Q: What does ML-r²SCAN+U give for CdF$_{3}$ (space group R$\bar{3}$)?
A: The elastic constant C$_{44}$ is 16.8 GPa.

Q: What does ML-r²SCAN with HSE06 band edges give for H$_{\mathrm{i}}$ in ordered Al$_{0.25}$In$_{0.375}$Ga$_{0.375}$P (space group P2$_{1}$/c) (under the most favorable growth conditions for the defect) (remark: further charges may be stable)?
A: The energy of formation for net charge +1 with the electron chemical potential at the VBM is 0.79 eV.